Note: every value here is a machine-learned estimate of the named method's result; none was calculated or measured. Some random noise has been added.

For CoAl(110) on rock salt-type MgO(001) with Mn at a coverage of 0.70 ML between them (remark: this method failed a lab check: a work of adhesion's change between two substrates), the work of adhesion (energy per area to part the interface into relaxed surfaces, leaving the impurity where the energy is lower) expected from surrogate r2SCAN+rVV10 is 2.0 J/m².
The short answer is that the surrogate r2SCAN dopant segregation energy (best interface site relative to the semiconductor interior, negative if the interface is preferred) for the Sn_Si substitutional defect at the interface of Tm on SiGe(110) (remark: an idealized interface) is about -0.7 eV.
The short answer is that the surrogate r2SCAN interfacial work of separation for RuAl(110) deposited over 9.6 atoms/nm² of C on CaF2(110) (fluorite structure) (remark: not checked against measurements) is 0.3 J/m2.
With the surrogate HSE06 functional, the pairing energy (isolated neutral defects minus neutral pair, positive if bound) for SiGe, ordered as zinc blende (the real alloy is random) with B at a site normally held by Si sitting right next to B occupying one Si site works out to 0.46 eV.
Question: For V(110) on V-ended cubic perovskite-type SrVO3(001) with Ti at a dose of 1.0e15 cm^-2 between them (remark: this method has passed no lab check, and failed one on pairs that react), what is the relaxed separation work in surrogate r2SCAN+rVV10? Answer: 4.33 J/m2.
